According to ML-r2SCAN+rVV10 with HSE06 band edges, P63/mmc PdTe(10-11) on P42/mnm CoF2(100) (remark: this method failed a lab check) has a Schottky barrier to the conduction band of 2.7 eV.
At the ML-r2SCAN+rVV10 with HSE06 band edges level, Pmmn Cu3Ge(100) on Fm-3m Mg2Si(111) (remark: this method failed a lab check) shows a Schottky barrier to the conduction band of 0.1 eV.
According to ML-r2SCAN+rVV10 with HSE06 band edges, a TaC(100) (Fm-3m) contact to PbSe(110) (Fm-3m) (remark: this method failed a lab check) has a Schottky barrier to the conduction band of -0.5 eV.
At the ML-r2SCAN+rVV10 with HSE06 band edges level, an Ag(100) (Fm-3m) contact to Cu3NbS4(100) (P-43m) (remark: this method failed a lab check) shows a Schottky barrier to the conduction band of 0.7 eV.
According to ML-r2SCAN+rVV10 with HSE06 band edges, a Nb(100) (Im-3m) contact to BeS(110) (F-43m) (remark: this method failed a lab check) has a Schottky barrier to the conduction band of 1.3 eV.
At the ML-r2SCAN+rVV10 with HSE06 band edges level, a ScAl3(100) (Pm-3m) contact to RbCaF3(100) (Pm-3m) (remark: this method failed a lab check) shows a Schottky barrier to the conduction band of 1.6 eV.
At the ML-r2SCAN+rVV10 with HSE06 band edges level, P41212 Ti5Si4(001) on P213 RuGe(100) (remark: this method failed a lab check) shows a Schottky barrier to the conduction band of 0.4 eV.
According to ML-r2SCAN+rVV10 with HSE06 band edges, a PrCd(100) (Pm-3m) contact to Cd2GeAs4(001) (Pnma) (remark: this method failed a lab check; 4f levels left out) has a Schottky barrier to the conduction band of 0.4 eV.
According to ML-r2SCAN+rVV10 with HSE06 band edges, P4/mmm TiAl(001) on Fm-3m CaO(100) (remark: this method failed a lab check) has a Schottky barrier to the conduction band of 0.9 eV.
At the ML-r2SCAN+rVV10 with HSE06 band edges level, a LaPb3(100) (Pm-3m) contact to Ag2ZnSnS4(001) (I-42m) (remark: this method failed a lab check) shows a Schottky barrier to the conduction band of 0.1 eV.
At the ML-r2SCAN+rVV10 with HSE06 band edges level, I-43d Y2C3(100) on P21/c TaON(100) (remark: this method failed a lab check) shows a Schottky barrier to the conduction band of 0.3 eV.
According to ML-r2SCAN+rVV10 with HSE06 band edges, Pm-3m ScPd3(110) on F-43m InSb(110) (remark: this method failed a lab check) has a Schottky barrier to the conduction band of -0.1 eV.